amorphous Se62As24Te14 / ML-r²SCAN+rVV10 (remark: a learned potential made the glass) / formation energy: 0.03 eV/atom
amorphous Si67Ga19Ge14 / ML-r²SCAN+rVV10 (remark: a learned potential made the glass) / formation energy: 0.17 eV/atom
amorphous SiO2-doped Al2O3 (19.8 mol% SiO2) / ML-r²SCAN+rVV10 (remark: a learned potential made the glass) / formation energy: -3.19 eV/atom
amorphous Ge50Ga9Si22Se19 / ML-r²SCAN+rVV10 (remark: a learned potential made the glass) / formation energy: 0.00 eV/atom
amorphous Ge49Se49S2 / ML-r²SCAN+rVV10 (remark: a learned potential made the glass) / formation energy: -0.12 eV/atom
amorphous Fe48Co35Zr17 / ML-r2SCAN (remark: a learned potential made the glass) / formation energy: 0.00 eV/atom
amorphous Ti82In10Si8 oxide / ML-r²SCAN+rVV10 (remark: a learned potential made the glass) / formation energy: -3.16 eV/atom
amorphous Ge56Te25Si19 / ML-r²SCAN+rVV10 (remark: a learned potential made the glass) / formation energy: 0.13 eV/atom
amorphous ZrO2/Ga2O3-doped SnO2 (13.6 mol% ZrO2 and 4.7 mol% Ga2O3) / ML-r²SCAN+rVV10 (remark: a learned potential made the glass) / formation energy: -2.00 eV/atom
amorphous Si0.76B0.18Al0.06O1.1N0.52 / ML-r²SCAN+rVV10 (remark: a learned potential made the glass) / formation energy: -2.21 eV/atom
amorphous Si63Al33Ti4 oxide / ML-r²SCAN+rVV10 (remark: a learned potential made the glass) / formation energy: -3.02 eV/atom
amorphous ZnO-SiO2-SnO2-In2O3 (molar ratio 36.8:29.2:25.9:8.1) / ML-r²SCAN+rVV10 (remark: a learned potential made the glass) / formation energy: -2.07 eV/atom
amorphous SiO2-doped In2O3 (23 mol% SiO2) / ML-r²SCAN+rVV10 (remark: a learned potential made the glass) / formation energy: -1.95 eV/atom
amorphous Sn68Si16In16 oxide / ML-r²SCAN+rVV10 (remark: a learned potential made the glass) / formation energy: -1.92 eV/atom
amorphous Ga62Zr21Co17 oxynitride with 20% N / ML-r²SCAN+rVV10 (remark: a learned potential made the glass) / formation energy: -2.06 eV/atom
amorphous W76Al20La4 / ML-r2SCAN (remark: a learned potential made the glass) / formation energy: 0.32 eV/atom